the niobium copper germanide NbCuGe2 (space group P4/nmm, tetragonal) was studied in ML-r²SCAN, where its bulk resistivity at room temperature equals 32.5 micro-ohm cm.